Neural-network predictions for possibly hypothetical materials

SmMg2P5 (I-42d, tetragonal) | ML-hybrid DFT (HSE06) | optical dielectric constant 9.6
Al4Cr9Ni3N4 (P1, triclinic) | ML-DFT (r2SCAN) | compression modulus 149 GPa